Predictions of a model fitted to DFT for materials that may not exist (not first-principles results)

Within ML-DFT-r2SCAN, tetragonal CaSr₂Sn₉ (P4/mmm, tetragonal) is found to have a mean interband ε″ (800–2500 nm) of 85.6.
orthorhombic ZrPd₂Ag (Pmmn, orthorhombic) was studied in ML-DFT-r2SCAN, where its mean interband ε″ (800–2500 nm) equals 21.6.
tetragonal LaAl₂Ag (P4/mmm, tetragonal) was studied in ML-DFT-r2SCAN, where its mean interband ε″ (800–2500 nm) equals 35.3.
Within ML-DFT-r2SCAN, orthorhombic Ag₇SeF₅ (Cmcm, orthorhombic) is found to have a mean interband ε″ (800–2500 nm) of 1.7.
orthorhombic Ba₂NdMg₃Sc (Immm, orthorhombic) was studied in ML-DFT-r2SCAN, where its mean interband ε″ (800–2500 nm) equals 32.8.
Within ML-DFT-r2SCAN, monoclinic WRu₂Pd₄ (C2/m, monoclinic) is found to have a mean interband ε″ (800–2500 nm) of 80.3.
Within ML-DFT-r2SCAN, Ca2Eu3In3Ag2Pb3 (I4mm) is found to have a mean interband ε″ (800–2500 nm) of 32.7.
Within ML-DFT-r2SCAN, rhombohedral Ta₇Ga₆ (R-3m, rhombohedral) is found to have a mean interband ε″ (800–2500 nm) of 42.7.
Within ML-DFT-r2SCAN, MnPd2Zn3 (P4/mmm) is found to have a mean interband ε″ (800–2500 nm) of 41.6.
monoclinic CaYNb₃ (P2₁/m, monoclinic) was studied in ML-DFT-r2SCAN, where its mean interband ε″ (800–2500 nm) equals 47.6.
Ca5Zn4Ge (P4/mmm) was studied in ML-DFT-r2SCAN, where its mean interband ε″ (800–2500 nm) equals 19.5.
Y3Fe2B2N3 (I4/mmm) was studied in ML-DFT-r2SCAN, where its mean interband ε″ (800–2500 nm) equals 13.6.
rhombohedral Ta₃TiAl₆Ni₂Pt₃₂ (R3m, rhombohedral) was studied in ML-DFT-r2SCAN, where its mean interband ε″ (800–2500 nm) equals 42.8.
orthorhombic NbBi (Amm2, orthorhombic) was studied in ML-DFT-r2SCAN, where its mean interband ε″ (800–2500 nm) equals 33.3.
Within ML-DFT-r2SCAN, tetragonal Y₂Sc₃Ge₄Pd₁₆Pt₃ (P-4m2, tetragonal) is found to have a mean interband ε″ (800–2500 nm) of 36.4.
Within ML-DFT-r2SCAN, orthorhombic WCrB₂ (Pnma, orthorhombic) is found to have a mean interband ε″ (800–2500 nm) of 52.5.
Within ML-DFT-r2SCAN, orthorhombic Sc₃Hf₂Zr₃ (Immm, orthorhombic) is found to have a mean interband ε″ (800–2500 nm) of 43.5.
tetragonal Nb₂RhB₂ (P4/mbm, tetragonal) was studied in ML-DFT-r2SCAN, where its mean interband ε″ (800–2500 nm) equals 36.1.
Within ML-DFT-r2SCAN, cubic ZrRuAgIn (F-43m, cubic) is found to have a mean interband ε″ (800–2500 nm) of 26.7.
Within ML-DFT-r2SCAN, monoclinic Ba₂Zr₄Ag₄Sn₃Te₂ (Cm, monoclinic) is found to have a mean interband ε″ (800–2500 nm) of 16.4.
Zr4MoV (R3) was studied in ML-DFT-r2SCAN, where its mean interband ε″ (800–2500 nm) equals 56.8.
Within ML-DFT-r2SCAN, monoclinic CaPt₂WSb (P2₁/m, monoclinic) is found to have a mean interband ε″ (800–2500 nm) of 23.3.
orthorhombic ZrP₂ (Pnma, orthorhombic) was studied in ML-DFT-r2SCAN, where its mean interband ε″ (800–2500 nm) equals 21.6.
Hf3NiAs3 (C2/m) was studied in ML-DFT-r2SCAN, where its mean interband ε″ (800–2500 nm) equals 33.8.